Machine-learning estimates, not calculations

Task: estimate the surrogate r2SCAN+rVV10 result for rhombohedral ZnPtF₆(01-12) covered by hexagonal WC(11-20) (remark: this method failed a lab check: work of separation).
Answer: work of separation (WoS) 3.5 J m-2

Task: estimate the surrogate r2SCAN+rVV10 result for I4/mcm Mo5Si3(110) on Fm-3m Pt(111).
Answer: work of separation (WoS) 5.1 J m-2

Q: What does surrogate r2SCAN+rVV10 give for cubic NaBr(110) covered by D03 LaMg₃(110) (remark: this method failed a lab check: work of separation)?
A: The work of separation (WoS) is 0.4 J m-2.

Task: estimate the surrogate r2SCAN+rVV10 result for Cd(0001) on NbSi2(11−21) (C40 structure) (remark: this method has passed no lab check, and failed one on pairs that react).
Answer: interfacial cleavage energy 1.8 J m-2

Task: estimate the surrogate r2SCAN+rVV10 result for orthorhombic YSi(001) covered by CsCl-type HoHg(111).
Answer: work of separation (WoS) 2 J m-2

Task: estimate the surrogate r2SCAN+rVV10 result for trigonal CaCd₂Sb₂(10-11) covered by fcc Au(110) (remark: this method failed a lab check: work of separation).
Answer: work of separation (WoS) 1.4 J m-2

Task: estimate the surrogate r2SCAN+rVV10 result for hexagonal LaGa₂(10-11) covered by β-W(110).
Answer: work of separation (WoS) 3.3 J m-2

Q: What does surrogate r2SCAN+rVV10 give for Ce(001) on a SrSnO₃(001) substrate (remark: this method failed a lab check: a work of adhesion's change between two substrates)?
A: The interfacial cleavage energy is 3.7 J m-2.

Q: What does surrogate r2SCAN+rVV10 give for tetragonal CdSnP₂(100) covered by cubic PbS(100)?
A: The work of separation (WoS) is 0.4 J m-2.

Task: estimate the surrogate r2SCAN+rVV10 result for orthorhombic Sr₂Ta₂O₇(010) covered by tetragonal Sr₂TiO₄(001).
Answer: work of separation (WoS) 1.2 J m-2

Q: What does surrogate r2SCAN+rVV10 give for Fe(110) on a brookite-structured TiO₂(001) substrate (remark: this method failed a lab check: a work of adhesion's change between two substrates)?
A: The interfacial cleavage energy is 2 J m-2.

Task: estimate the surrogate r2SCAN+rVV10 result for Rh(001) on a Hf-ended HfB₂(0001) substrate (remark: this method has passed no lab check, and failed one on pairs that react).
Answer: interfacial cleavage energy 6.6 J m-2

Q: What does surrogate r2SCAN+rVV10 give for Pm-3m FeRh(100) on Immm LiC(112) (remark: this method failed a lab check: work of separation)?
A: The work of separation (WoS) is 2 J m-2.

Q: What does surrogate r2SCAN+rVV10 give for tetragonal ZnSiAs₂(100) covered by cubic SrPd₂(100) (remark: this method failed a lab check: work of separation)?
A: The work of separation (WoS) is 1.8 J m-2.

Task: estimate the surrogate r2SCAN+rVV10 result for K(110) on a B-ended ZrB₂(0001) substrate (remark: this method has passed no lab check, and failed one on pairs that react).
Answer: interfacial cleavage energy 2.1 J m-2

Task: estimate the surrogate r2SCAN+rVV10 result for cubic YP(100) covered by cubic LaPt₂(110).
Answer: work of separation (WoS) 2.1 J m-2

Task: estimate the surrogate r2SCAN+rVV10 result for Na(110) on a NiSi₂(111) substrate (remark: this method has passed no lab check, and failed one on pairs that react).
Answer: interfacial cleavage energy 1.5 J m-2

Q: What does surrogate r2SCAN+rVV10 give for orthorhombic GeAsSe(001) covered by tetragonal Ba₄Sb₂O(001)?
A: The work of separation (WoS) is 0.5 J m-2.

Task: estimate the surrogate r2SCAN+rVV10 result for rock-salt NiO(100) covered by cubic CdS(100).
Answer: work of separation (WoS) 1 J m-2

Q: What does surrogate r2SCAN+rVV10 give for Pnma CaTiO3(001) on F-43m GaP(110)?
A: The work of separation (WoS) is 1.2 J m-2.

Task: estimate the surrogate r2SCAN+rVV10 result for I-42m Cu2HgGeS4(110) on F-43m InAs(110).
Answer: work of separation (WoS) 0.9 J m-2

Task: estimate the surrogate r2SCAN+rVV10 result for trigonal Ta₂C(01-11) covered by hexagonal WN(0001).
Answer: work of separation (WoS) 5.5 J m-2

Q: What does surrogate r2SCAN+rVV10 give for P6/mmm ThIr5(10-10) on I4/mmm Bi2O2Se(112) (remark: this method failed a lab check: work of separation)?
A: The work of separation (WoS) is 2.5 J m-2.

Q: What does surrogate r2SCAN+rVV10 give for P42/mnm MgF2(110) on R-3m Ba3V2O8(0001)?
A: The work of separation (WoS) is 0.4 J m-2.

Q: What does surrogate r2SCAN+rVV10 give for hexagonal Zr₃Al₃C₅(0001) covered by tetragonal TaO₂(101)?
A: The work of separation (WoS) is 2.2 J m-2.

Task: estimate the surrogate r2SCAN+rVV10 result for P-62m Pt2Ge(11-21) on Pbcn MgNb2O6(100) (remark: this method failed a lab check: work of separation).
Answer: work of separation (WoS) 1.1 J m-2

Q: What does surrogate r2SCAN+rVV10 give for orthorhombic SrSnO₃(010) covered by perovskite Ti₃AlC(100) (remark: this method failed a lab check: work of separation)?
A: The work of separation (WoS) is 3.5 J m-2.

Task: estimate the surrogate r2SCAN+rVV10 result for fcc Rh(100) covered by monoclinic Nb₆C₅(11-1).
Answer: work of separation (WoS) 4.6 J m-2

Task: estimate the surrogate r2SCAN+rVV10 result for perovskite LaLuO₃(100) covered by fcc Ag(100) (remark: this method failed a lab check: work of separation).
Answer: work of separation (WoS) 1 J m-2

Task: estimate the surrogate r2SCAN+rVV10 result for cubic Mo₃Si(100) covered by CsCl-type LiTl(100).
Answer: work of separation (WoS) 2.5 J m-2

Q: What does surrogate r2SCAN+rVV10 give for hexagonal SrAgP(10-10) covered by B2 TbMg(100) (remark: this method failed a lab check: work of separation)?
A: The work of separation (WoS) is 1.7 J m-2.

Task: estimate the surrogate r2SCAN+rVV10 result for Li(110) on a B-ended TaB₂(0001) substrate (remark: this method has passed no lab check, and failed one on pairs that react).
Answer: interfacial cleavage energy 3.5 J m-2